Estimates for ideal, clean interfaces

Q: What does ML-predicted r²SCAN+rVV10 give for the Nb(110)–MnP-type NiGe(210) interface (remark: this method has passed no lab check, and failed one on pairs that react)?
A: The work of separation is 3.4 J/m².

Q: What does ML-predicted r²SCAN+rVV10 give for a Pm-3m YbHg(100)/Fd-3m MgIn2S4(100) stack (remark: this method failed a lab check: work of separation)?
A: The work of separation is 2.6 J/m².